Al5CuNi7As4 (No. 174)
functional: ML-DFT-r2SCAN
shear modulus: 58 GPa

a-Ge58Si17Se25
functional: ML-r2SCAN+rVV10
remark: a learned potential made the glass
Young's modulus: 64 GPa

Ce₂UMn₄MoO₁₆ (P2₁/c), paired Mn-on-Ce and Ce-on-Mn antisites, charge: 0
functional: ML-r2SCAN+U
energy to exchange two nearby atoms: 1.95 eV

Sc3Pt on top of amorphous HfO2
functional: ML-DFT-r2SCAN
remark: a learned potential made the glass
unrelaxed work of separation: 3.81 J/m²

amorphous Sr42Si41Ti10Al7 oxide
functional: an ML model of a learned potential
density: 3.49 g/cm³

MnGa2SO8 (Cmmm)
functional: ML-r2SCAN+U
electron effective mass: 3.1 m_e

Gd3In2Cu3Sn4Au6 (No. 119)
functional: ML-DFT-r2SCAN
resistivity at 300 K: 28.8 μΩ cm

aluminum oxyfluoride (No. 129), (101) face, from the bulk band edges
functional: ML-DFT-r2SCAN
ionization potential: 9.18 eV

La3Au4Zn4 (No. 71)
functional: ML-DFT-r2SCAN
formation energy: -0.67 eV/atom

two-layer TiRuSe4
functional: ML-r2SCAN+rVV10
remark: this method failed a lab check
work of separation: 0.359 J/m²

amorphous Sr0.6Ta0.4O1.6/GaN interface
functional: ML-r2SCAN with hybrid band edges
remark: a learned potential made the glass; this method failed a lab check
electron barrier: 1.82 eV

Ca3GaN3 (No. 123), Ca vacancy defect (Vac_Ca), in the growth environment that most promotes this defect
functional: ML-r2SCAN with HSE06 band edges
remark: further charges may be stable
formation energy with Fermi level in mid gap: 3.39 eV

Mg8Hg3OsS12 (No. 1)
functional: ML-DFT-r2SCAN
electron effective mass: 0.45 m_e

Fr3Cs21Np8S32 (Cm)
functional: ML-DFT-HSE06
estimated band gap: 1.47 eV

Pt (111)/SnSe2 monolayer contact
functional: ML-r2SCAN+rVV10
unrelaxed work of separation: 1.90 J/m²

a-Si0.58Al0.27Ba0.15O0.543N0.781
functional: ML-DFT-r2SCAN
remark: a learned potential made the glass
static dielectric constant: 9.5